# ML estimates

monoclinic Nd4LaCd5O15 (neodymium lanthanum cadmium oxide) (C2/m) / ML-r²SCAN+U / elastic constant (C44): 41.2 GPa
monoclinic S17H17ClO4Zn (C2) / ML-r²SCAN+rVV10 / elastic constant (C44): 5.4 GPa
tetragonal NiIr3Zn2 intermetallic (P4/mmm) / ML-r²SCAN / elastic constant (C44): 138.1 GPa
Mn2Zn5Ga (Pbam) / ML-r²SCAN / elastic constant (C44): 64.9 GPa
trigonal Cr3NbAl2C2 (chromium niobium aluminum carbide) (P3m1) / ML-r²SCAN / elastic constant (C44): 127.6 GPa
trigonal Y8InGa3Cu8 intermetallic (P3m1) / ML-r²SCAN / elastic constant (C44): 40.6 GPa
monoclinic PtSeS (P2_1/m) / ML-r²SCAN+rVV10 / elastic constant (C44): 53.2 GPa
tetragonal Mg2Mn2Al3 intermetallic (I4/mcm) / ML-r²SCAN / elastic constant (C44): 51.4 GPa
KCrHf2O6 (P21/c) / ML-r²SCAN+U / elastic constant (C44): 64.4 GPa
orthorhombic Sr3AlCoSe5 (strontium aluminum cobalt selenide) (Pmc2_1) / ML-r²SCAN+rVV10 / elastic constant (C44): 24.2 GPa
tetragonal SrZn2Al2 intermetallic (I4/mmm) / ML-r²SCAN / elastic constant (C44): 52.4 GPa
orthorhombic HfCu2Pd15Au23 intermetallic (Cmmm) / ML-r²SCAN / elastic constant (C44): 51.3 GPa